Approximate values from a learned model for known or invented materials (not calculations)

We ran ML-r2SCAN+rVV10 on amorphous La56Mo44 oxynitride with 32% N (remark: a learned potential made the glass) and found that its energy of formation ΔE$_{f}$ is -2.62 eV per atom.